Surrogate-model predictions

compound; functional; remark; W_sep [J/m2]
tetragonal AlInAs₂(001) [zincblende (100)]/tetragonal SrTiN₂(001) interface; surrogate r2SCAN+rVV10; -; 0.88
hexagonal YB₂(101̄1)/monoclinic HgCdO₂(111̄) interface; surrogate r2SCAN+rVV10; this method failed a lab check: work of separation; 3.3
P-62m Pt2Ge(10-11) on I4/mmm CaO2(001); surrogate r2SCAN+rVV10; this method failed a lab check: work of separation; 1.11
D022 NbGa₃(001)/rhombohedral SrSn₂As₂(0001) interface; surrogate r2SCAN+rVV10; -; 1.23
Pm-3m PrMg(100) on P6/mmm ScB2(11-20); surrogate r2SCAN+rVV10; -; 2.94
pyrite-type PdAs₂(111)/L12 Ni₃Si(111) interface; surrogate r2SCAN+rVV10; -; 2.74
Pt(001) on a Sc-terminated ScB₂(0001) substrate; surrogate r2SCAN+rVV10; this method has passed no lab check, and failed one on pairs that react; 6.11
trigonal Ta₂C(011̄1)/marcasite-type OsSb₂(010) interface; surrogate r2SCAN+rVV10; this method failed a lab check: work of separation; 2.15
rhombohedral KNdTe₂(101̄1)/tetragonal K₂PtCl₄(201) interface; surrogate r2SCAN+rVV10; -; 0.28
hexagonal Ru(0001)/orthorhombic PdSi(011) interface; surrogate r2SCAN+rVV10; -; 3.75
CuZn(110) on a Hf-terminated SrHfO₃(101) substrate; surrogate r2SCAN+rVV10; this method failed a lab check: a work of adhesion's change between two substrates; 1.12
P63mc ZnO(11-20) on Pbca HfO2(011); surrogate r2SCAN+rVV10; -; 1.58
tetragonal Nb₅Si₃(110)/hexagonal Ti₃Se₄(101̄0) interface; surrogate r2SCAN+rVV10; -; 1.93
tetragonal CoSn₂(101)/orthorhombic Ta₅B₆(010) interface; surrogate r2SCAN+rVV10; -; 3.22
zinc-blende BeTe(100)/tetragonal CdSnP₂(100) interface; surrogate r2SCAN+rVV10; -; 0.8
hexagonal Cd(0001)/trigonal Te(101̄0) interface; surrogate r2SCAN+rVV10; this method failed a lab check: work of separation; 0.49
Sb(0001) on an Al-terminated Ti₃AlC₂(0001) substrate; surrogate r2SCAN+rVV10; this method has passed no lab check, and failed one on pairs that react; 0.87
AuCu3-type TmIn₃(110)/rhombohedral Sb₂TeSe₂(0001) interface; surrogate r2SCAN+rVV10; this method failed a lab check: work of separation; 0.99
rhombohedral Bi₃Se₄(0001)/orthorhombic Cr₃C₂(100) interface; surrogate r2SCAN+rVV10; -; 2.68
hexagonal MoS₂(0001)/sillenite Bi₁₂SiO₂₀(110) interface; surrogate r2SCAN+rVV10; -; 0.28
hexagonal Ti₂InN(0001)/rhombohedral LaCuO₂(112̄0) interface; surrogate r2SCAN+rVV10; this method failed a lab check: work of separation; 2.13
orthorhombic KO(111)/cubic GaAs(111)B interface; surrogate r2SCAN+rVV10; -; 0.86
Au(001) on Mo2C(101) (ζ-Fe2N structure); surrogate r2SCAN+rVV10; this method has passed no lab check, and failed one on pairs that react; 3.03
fluorite-type DyH₂(111)/triclinic In₄Sn₃O₁₂(011̄) interface; surrogate r2SCAN+rVV10; this method failed a lab check: work of separation; 2.76